Estimated by a model fitted to DFT

ML-predicted r²SCAN+rVV10 run on Pnma TiB(001) on P43212 ZnP2(001) (remark: this method failed a lab check: work of separation) finished: interfacial work of separation = 2.17 J/m^2
ML-predicted r²SCAN+rVV10 run on V₃B₄(001)/TaB(001) interface finished: interfacial work of separation = 5.53 J/m^2
ML-predicted r²SCAN+rVV10 run on scheelite-type PbWO₄(001) covered by Pb(001) (remark: this method failed a lab check: a work of adhesion's change between two substrates) finished: interfacial work of separation = 0.42 J/m^2
ML-predicted r²SCAN+rVV10 run on Zr₃Te(100)/HfSi₂(010) interface finished: interfacial work of separation = 3.51 J/m^2
ML-predicted r²SCAN+rVV10 run on RuAs₂(010)/BaSnO₃(100) interface finished: interfacial work of separation = 1.08 J/m^2
ML-predicted r²SCAN+rVV10 run on MgCu₂(111)/FeAl₃Si₂(110) interface finished: interfacial work of separation = 2.98 J/m^2
ML-predicted r²SCAN+rVV10 run on Pm-3m CoAl(110) on P63/mmc PtSn(10-10) finished: interfacial work of separation = 2.5 J/m^2
ML-predicted r²SCAN+rVV10 run on VRh₃(100)/Cu₂CdGeTe₄(001) interface (remark: this method failed a lab check: work of separation) finished: interfacial work of separation = 2.85 J/m^2
ML-predicted r²SCAN+rVV10 run on R-3m Ba3P2O8(01-15) on R-3m Ba3V2O8(01-15) finished: interfacial work of separation = 1.62 J/m^2
ML-predicted r²SCAN+rVV10 run on Pd₂Si(112̄1)/Hf(0001) interface finished: interfacial work of separation = 4.01 J/m^2
ML-predicted r²SCAN+rVV10 run on InP(111)A/Sb₂Te₃(0001) interface finished: interfacial work of separation = 0.48 J/m^2
ML-predicted r²SCAN+rVV10 run on fcc Co(100)/MnAl(001) interface finished: interfacial work of separation = 4.52 J/m^2
ML-predicted r²SCAN+rVV10 run on TiW(110) [bcc (110)]/TaRu(111) interface finished: interfacial work of separation = 4.96 J/m^2
ML-predicted r²SCAN+rVV10 run on YB₄(001)/Li(110) interface finished: interfacial work of separation = 3.14 J/m^2
ML-predicted r²SCAN+rVV10 run on C2/c ZrMo2O8(20-1) on P63/mmc BN(0001) finished: interfacial work of separation = 0.26 J/m^2
ML-predicted r²SCAN+rVV10 run on PtP₂(100)/AgAlS₂(101) interface finished: interfacial work of separation = 1.11 J/m^2
ML-predicted r²SCAN+rVV10 run on CrSb(101̄0)/Cr₂AlC(101̄0) interface finished: interfacial work of separation = 1.32 J/m^2
ML-predicted r²SCAN+rVV10 run on Bi₂Ir₂O₇(111)/GeS(100) interface (remark: this method failed a lab check: work of separation) finished: interfacial work of separation = 1.2 J/m^2
ML-predicted r²SCAN+rVV10 run on P-3m1 TiSe2(0001) on P6/mmm CoSn(0001) finished: interfacial work of separation = 1.31 J/m^2
ML-predicted r²SCAN+rVV10 run on YGe₃(021)/Bi₂Se₃(0001) interface (remark: this method failed a lab check: work of separation) finished: interfacial work of separation = 0.51 J/m^2
ML-predicted r²SCAN+rVV10 run on Co2Si-type Ni₂Si(210) covered by Pt(111) (remark: this method has passed no lab check, and failed one on pairs that react) finished: interfacial work of separation = 4.21 J/m^2
ML-predicted r²SCAN+rVV10 run on C2/c Cu6Sn5(110) on Pm-3m TiIr3(110) finished: interfacial work of separation = 3.95 J/m^2
ML-predicted r²SCAN+rVV10 run on ScNi₂(100)/YB₂(101̄1) interface finished: interfacial work of separation = 3.43 J/m^2
ML-predicted r²SCAN+rVV10 run on P4/mmm Sr2Nb5O9(001) on P4/mmm TiAl(101) finished: interfacial work of separation = 1.8 J/m^2
ML-predicted r²SCAN+rVV10 run on Nb₃Al₂C(100)/Si₂N₂O(110) interface (remark: this method failed a lab check: work of separation) finished: interfacial work of separation = 2.75 J/m^2
ML-predicted r²SCAN+rVV10 run on NbAs₂(001)/Si(110) interface (remark: this method failed a lab check: work of separation) finished: interfacial work of separation = 2.78 J/m^2
ML-predicted r²SCAN+rVV10 run on Ni₂Si(001)/LaNi₂(110) interface finished: interfacial work of separation = 4.01 J/m^2
ML-predicted r²SCAN+rVV10 run on KNdTe₂(101̄1)/Ag₂ZnSiO₄(010) interface finished: interfacial work of separation = 0.85 J/m^2
ML-predicted r²SCAN+rVV10 run on P42/mnm SnO2(100) on F-43m LiZnN(100) finished: interfacial work of separation = 1.14 J/m^2
ML-predicted r²SCAN+rVV10 run on TeO₂(101)/CuBS₂(103) interface finished: interfacial work of separation = 0.56 J/m^2
ML-predicted r²SCAN+rVV10 run on Tm(101̄0)/TbMg(111) interface finished: interfacial work of separation = 2.14 J/m^2
ML-predicted r²SCAN+rVV10 run on CuRhO₂(101̄4)/Si(110) interface finished: interfacial work of separation = 3.34 J/m^2